Machine-learning estimates, not calculations

hexagonal Er (0001)/cubic Nb3Au (100) junction; surrogate r2SCAN+rVV10; work of separation 3.38 J/m²